# A fitted model's guesses for real and hypothetical materials (not first-principles results)

MgZn4CdTe3Se3 (Fmm2, no. 42) / ML-r²SCAN+rVV10 (remark: without LO-TO splitting) / top optical phonon 277 cm⁻¹
FePdTeO6 (R-3c, no. 167) / ML-DFT (r2SCAN) (remark: without LO-TO splitting) / top optical phonon 674 cm⁻¹
Ge3(PO4)F3 (P1) / ML-DFT (r2SCAN) (remark: without LO-TO splitting) / top optical phonon 1079 cm⁻¹
Fe2As2O5 (P-1, no. 2) / ML-r²SCAN+U (remark: without LO-TO splitting) / top optical phonon 766 cm⁻¹
AlTl2F7 (Immm, no. 71) / ML-DFT (r2SCAN) (remark: without LO-TO splitting) / top optical phonon 632 cm⁻¹
Zn2Si3O8 (P4332) / ML-r²SCAN0 (remark: without LO-TO splitting) / top optical phonon 973 cm⁻¹
KV3Mo2O14 (Cm) / ML-r²SCANh (remark: without LO-TO splitting) / top optical phonon 1076 cm⁻¹
LaZr12Zn2Sn2Au8 (P1, no. 1) / ML-DFT (r2SCAN) (remark: without LO-TO splitting) / top optical phonon 213 cm⁻¹